Task: estimate the ML-r2SCAN meta-GGA result for monoclinic Ba12AgPdPt6 (Cm).
Answer: ΔHf -0.7 eV atom⁻¹

Task: estimate the ML-r2SCAN meta-GGA result for triclinic ScSi3Pt8Au (P1).
Answer: ΔHf -0.8 eV atom⁻¹